Estimates, from a fitted model

For each compound: ML-estimated Young's modulus [GPa]; ML-estimated Debye temperature [K]
Co4 Nb1 Ru2 = 291 449
V₀.₂₇Ir₀.₇₃C = 284 378
La2Zr3 = 59 197
Cd1 O6 Sr1 Ti2 = 219 499
Dy1 Ti2 = 72 247
Zr₀.₆Nb₀.₄C₀.₈₂ = 354 575
Ni(CO)2 = 74 398
Ge2 Na2 O5 = 77 412
Ba3Sm4O9 [R3] = 126 331
Ga4Pd9 = 152 297
Ir0.42Sn0.58 [P63/mmc] = 151 232
Sm2CuB2O7 = 159 473
Fe2 Mg1 Mn1 = 137 373
Zr₀.₇Hf₀.₃C₀.₉₆ = 410 647
Ag1 In1 Pb1 Se3 = 39.6 157
P1 Pd1 = 134 295